Estimates, from a fitted model

For each compound: ML-estimated band gap energy [eV]; ML-estimated volume per atom [Å³]
SrSe3V2O14 (P21/m) is 2.53, 13.94
BaMg2As2 is 1.55, 26.9
CsLa7Se11 is 1.95, 27.9
NaLiO (#225) is 5.03, 10.97
B0.96Y0.04Sb is 1.19, 18.12
CaMg0.92Zn1.08N2 is 2.48, 12.99
AgCu3VTe4 is 0.74, 24.4
HoP0.25As0.75O4 is 6.04, 12.63
Ba3Se2P4O19 (C2/c) is 5.50, 14.09
Ba0.9Sr1.1ZnWO6 is 3.59, 12.93
K2ZrCl4Br2 is 3.69, 29.8
Rb2TiCu2Se4 is 1.80, 25.6
Yb2MgS3.96Se0.04 is 2.70, 23.6
Cu1.62Ni0.38O is 2.33, 12.22
Zn0.86Cd0.14O is 2.86, 12.53
Ga1.81Fe0.19O3 is 3.80, 10.56
ClTaO4 is 4.23, 15.63
Ba16.49Ca0.51Dy16Zn8Pt4O57 is 3.08, 14.65
Bi2.8La1.2Ti3O12 is 3.58, 12.79
Cs2CdSe2 is 3.13, 38.1
Ba2CaSO6 is 5.21, 14.04
CrAg(InS3)2 is 1.28, 20.4
AsON is 3.57, 14.89
CuGa0.89Al0.11O2 is 2.59, 11.16